Output of a DFT surrogate for possibly hypothetical materials (not calculations).

Calculations on two-layer NbNSe4 with ML-r2SCAN+rVV10 (remark: this method failed a lab check) yield a W_sep of 0.294 J/m2.

Calculations on two-layer InS with ML-r2SCAN+rVV10 (remark: this method failed a lab check) yield a W_sep of 0.244 J/m2.

With ML-r2SCAN+rVV10, we obtain for two-layer V2KSe2 (remark: this method failed a lab check) a W_sep of 0.319 J/m2.

Calculations on bilayer MnBr2 with ML-r2SCAN+rVV10 (remark: this method failed a lab check) yield a W_sep of 0.195 J/m2.

Calculations on bilayer CoSe(OH) with ML-r2SCAN+rVV10 (remark: this method failed a lab check) yield a W_sep of 0.504 J/m2.

With ML-r2SCAN+rVV10, we obtain for two-layer GaI3 (remark: this method failed a lab check) a W_sep of 0.174 J/m2.

With ML-r2SCAN+rVV10, we obtain for two-layer ZnI2O6 (remark: this method failed a lab check) a W_sep of 0.779 J/m2.

Calculations on two-layer MnAc2Se4 with ML-r2SCAN+rVV10 (remark: this method failed a lab check) yield a W_sep of 0.330 J/m2.